A fitted model's guesses for possibly hypothetical materials (not simulated directly).

amorphous Se89Ca11 oxide
functional: ML-HSE
remark: a learned potential made the glass
predicted gap with tail states: 4.3 eV

amorphous Si47Y41Al12 oxynitride with 12% N
functional: ML-r²SCAN
remark: a learned potential made the glass
predicted gap with tail states: 3.9 eV

amorphous Sb26As15Se38Te21
functional: ML-HSE
remark: a learned potential made the glass
predicted gap without tail states: 1.6 eV

amorphous S55La27Ti10Sr8 oxide
functional: ML-HSE
remark: a learned potential made the glass
predicted gap with tail states: 4.7 eV

glassy Te58Ge31Si11
functional: ML-r²SCAN+D3
remark: a learned potential made the glass
predicted gap without tail states: 1.0 eV

glassy Si0.57La0.43O1.09N0.47
functional: ML-HSE
remark: a learned potential made the glass
predicted gap with tail states: 4.3 eV

amorphous Si72Sc15La13 oxide
functional: ML-HSE
remark: a learned potential made the glass
predicted gap with tail states: 5.8 eV

amorphous Ga9Si8Te83
functional: ML-r²SCAN+D3
remark: a learned potential made the glass
predicted gap without tail states: 1.0 eV

glassy Al2O3-doped GeO2 (11.1 mol% Al2O3)
functional: ML-HSE
remark: a learned potential made the glass
predicted gap with tail states: 4.7 eV

amorphous Ge22Sb10S43Se25
functional: ML-r²SCAN+D3
remark: a learned potential made the glass
predicted gap without tail states: 2.1 eV

glassy Ta0.61Si0.27Y0.12O1.42N0.55
functional: ML-r²SCAN
remark: a learned potential made the glass
predicted gap with tail states: 2.7 eV

glassy SiO2-SrO-La2O3 (molar ratio 62.6:27.5:9.9)
functional: ML-r²SCAN
remark: a learned potential made the glass
predicted gap with tail states: 4.5 eV

amorphous Al40Si29Sc17Y14 oxynitride with 12% N
functional: ML-r²SCAN
remark: a learned potential made the glass
predicted gap with tail states: 3.7 eV

glassy SiO2-La2O3 (molar ratio 68.4:31.6)
functional: ML-HSE
remark: a learned potential made the glass
predicted gap with tail states: 5.7 eV

glassy Te44Ge25Sb25As6
functional: ML-HSE
remark: a learned potential made the glass
predicted gap without tail states: 1.2 eV

glassy Te52As40Si8
functional: ML-HSE
remark: a learned potential made the glass
predicted gap without tail states: 1.5 eV

amorphous As92Mg8 oxide
functional: ML-r²SCAN
remark: a learned potential made the glass
predicted gap with tail states: 3.2 eV

amorphous Sb14Ge22Ga23Se41
functional: ML-HSE
remark: a learned potential made the glass
predicted gap without tail states: 1.8 eV

glassy La0.57Si0.43O0.99N0.49
functional: ML-HSE
remark: a learned potential made the glass
predicted gap with tail states: 4.0 eV

glassy Y0.42Si0.3Al0.21Ta0.07O1.05N0.45
functional: ML-HSE
remark: a learned potential made the glass
predicted gap with tail states: 4.1 eV

amorphous Si60Ta28Mg8Ti4 oxide
functional: ML-r²SCAN
remark: a learned potential made the glass
predicted gap with tail states: 3.6 eV

amorphous Si9Ga10Se71S10
functional: ML-r²SCAN+D3
remark: a learned potential made the glass
predicted gap without tail states: 1.5 eV

glassy Ta2O5/MgO-doped SiO2 (11.7 mol% Ta2O5 and 3.4 mol% MgO)
functional: ML-HSE
remark: a learned potential made the glass
predicted gap with tail states: 5.1 eV

amorphous S87Al13 oxynitride with 36% N
functional: ML-HSE
remark: a learned potential made the glass
predicted gap with tail states: 4.0 eV

amorphous As32Ge9Te46Se13
functional: ML-HSE
remark: a learned potential made the glass
predicted gap without tail states: 1.5 eV

amorphous Si54La29Mg17 oxide
functional: ML-HSE
remark: a learned potential made the glass
predicted gap with tail states: 5.7 eV

amorphous Si68Mg32 oxynitride with 25% N
functional: ML-HSE
remark: a learned potential made the glass
predicted gap with tail states: 4.5 eV

amorphous Si73Al23La4 oxynitride with 35% N
functional: ML-HSE
remark: a learned potential made the glass
predicted gap with tail states: 4.5 eV

glassy Si0.52Al0.25La0.23O0.97N0.52
functional: ML-HSE
remark: a learned potential made the glass
predicted gap with tail states: 4.2 eV

glassy Ge25S75
functional: ML-r²SCAN+D3
remark: a learned potential made the glass
predicted gap without tail states: 2.4 eV

glassy Al0.61Si0.39O1.41N0.19
functional: ML-r²SCAN
remark: a learned potential made the glass
predicted gap with tail states: 3.7 eV

glassy Ga2O3-SiO2-MgO-Ta2O5 (molar ratio 24.8:33.6:32.2:9.4)
functional: ML-r²SCAN
remark: a learned potential made the glass
predicted gap with tail states: 3.9 eV